Q: What does ML-r²SCAN+rVV10 with HSE06 band edges give for the Mo(110)/ML MoSSe (S side down) junction (remark: this method failed a lab check)?
A: The electron barrier is 0.65 eV.

Task: estimate the ML-RPBE result for ErFeZn2(001) [#129].
Answer: adsorption energy of CO by RPBE -1.28 eV